Estimated by a model fitted to DFT

| Compound | Theory | Remark | Work of separation [J/m²] |
|---|---|---|---|
| perovskite Ti3AlN (100) on a cubic CaTe (100) substrate | ML-predicted r2SCAN+rVV10 | this method failed a lab check: work of separation | 0.8 |
| cubic LuMg (100) on a rhombohedral CaCN2 (01-12) substrate | ML-predicted r2SCAN+rVV10 | this method failed a lab check: work of separation | 1.2 |
| 413 MAX phase AlTi4N3 (0001) on a hexagonal ZrB2 (10-11) substrate | ML-predicted r2SCAN+rVV10 | - | 4.1 |
| Chevrel-phase Mo3Te4 (10-11) on an α-MoB (001) substrate | ML-predicted r2SCAN+rVV10 | - | 1.4 |
| hexagonal ZnO (11-20) on an antifluorite Na2O (110) substrate | ML-predicted r2SCAN+rVV10 | - | 1.1 |
| hexagonal Co (10-10) on a fcc Au (100) substrate | ML-predicted r2SCAN+rVV10 | - | 3 |
| orthorhombic BaTiO3 (100) on a trigonal BaSb2O6 (11-20) substrate | ML-predicted r2SCAN+rVV10 | - | 1.1 |
| orthorhombic ZrTe5 (010) on a tetragonal YB4 (100) substrate | ML-predicted r2SCAN+rVV10 | - | 1.3 |